Machine-learning estimates for materials that may not exist (not calculations).

Compound	Symmetry	System	Theory	Remark	Result
RbCu2VS4	Ama2, orthorhombic	Ge interstitial (Ge_i), under the most favorable growth conditions for the defect	ML-r²SCAN with HSE06 band edges	further charges may be stable	formation energy with the Fermi level at midgap 2.1 eV
TiIr/H-terminated diamond (001) Schottky junction	-	-	ML-r²SCAN with HSE06 band edges	this method failed a lab check	ΦBn 4.6 eV